Calculated results with some random noise added

Formula  Symmetry  Case  Theory  Remark  Result
4H-SiC  P63mc  B on C's site next to interstitial O  approximate HSE06  -  reaction energy gain for B_C(0) + O_i(+1) → B_C–O_i(+1) 3.25 eV
monoclinic HfO2  -  first-neighbour pair formed by Sn occupying one Hf site and an empty O lattice site  approximate HSE06  -  fixed-charge binding energy (q = -1) 2.12 eV
hexagonal GaN  -  one Sc atom in place of a host Ga atom with Fe occupying one Ga site as its nearest neighbour  approximate HSE06  -  +1/0 thermodynamic level (from VBM) -0.3 eV
crystalline InGaZnO4, with Ga and Zn ordered in rows  -  nearest-neighbor pair of zinc in place of one gallium atom and a N_O substitution  approximate HSE06  the host may rearrange around N_O–Zn_Ga(+2); the host may rearrange around N_O(+3); N_O(+3) may not be converged  binding energy (positive if they attract) (N_O(+3) + Zn_Ga(-1) → N_O–Zn_Ga(+2)) 1.89 eV
Hf0.5Zr0.5O2 in hafnia's polar orthorhombic form, with Hf and Zr in alternate (001) planes  -  Al_Zr-La_Hf pair  approximate HSE06  the host may rearrange around Al_Zr–La_Hf(+1); the host may rearrange around Al_Zr–La_Hf(0)  E(+1/0) − E_VBM 0.85 eV